According to ML-r2SCAN+U, Sr2FeTi2O7 [P-42_1m] (absolute temperature 300 K) has an isochoric heat capacity of 2.45 MJ/(m³ K).
According to ML-DFT (r2SCAN), Sr2YAlS5 [Cmc21] (at 300 K) has an isochoric heat capacity of 1.57 MJ/(m³ K).